Estimates, from a fitted model

The ML-estimated static dielectric constant of Te3Pb2 is generally given as 120.